Rough figures, taken from calculations and perturbed at random

formula, system, method, remark, result
4H-silicon carbide, defect pair of Si-site vanadium and Si-site Sc, approximate HSE06 hybrid DFT, -, binding energy Eb (positive = bound) for Fermi energy at mid-gap 0.03 eV
monoclinic HfO2, first-neighbour pair formed by the Hf monovacancy and a single Ti atom replacing Hf, approximate HSE06, the host may rearrange around Ti_Hf–v_Hf(0); Ti_Hf–v_Hf can rearrange into a lower defect; the host may rearrange around v_Hf(0), energy gain upon Ti_Hf(0) + v_Hf(0) → Ti_Hf–v_Hf(0) 0.97 eV